Estimated by a model fitted to DFT

When Pm-3m NdZn(111) on Im-3m Cs(100) is calculated with ML-predicted r²SCAN+rVV10, the work of separation per unit area is 0.71 J m-2. When tetragonal FePt(001) on a monoclinic Ga2O3(100) substrate is calculated with ML-predicted r²SCAN+rVV10 (remark: this method failed a lab check: work of separation), the work of separation per unit area is 1.12 J m-2. We ran ML-predicted r²SCAN+rVV10 on orthorhombic TiGe2(010) on a cubic AlSb(100) substrate (remark: this method failed a lab check: work of separation) and found that its work of separation per unit area is 1.4 J m-2. We ran ML-predicted r²SCAN+rVV10 on tetragonal PaAs2(001) on a bct In(001) substrate and found that its work of separation per unit area is 0.82 J m-2. We ran ML-predicted r²SCAN+rVV10 on half-Heusler TaRuSb(110) on a tetragonal ZnSnAs2(101) substrate and found that its work of separation per unit area is 2.02 J m-2. When Fm-3m DyH2(111) on P63/mmc Ru(10-11) is calculated with ML-predicted r²SCAN+rVV10, the work of separation per unit area is 3.22 J m-2. When P63mc MoN(10-11) on Pnma Ir3Si4(100) is calculated with ML-predicted r²SCAN+rVV10, the work of separation per unit area is 3.32 J m-2. When I4/mmm Th2N2Te(101) on R-3m BaSiF6(11-20) is calculated with ML-predicted r²SCAN+rVV10, the work of separation per unit area is 0.56 J m-2.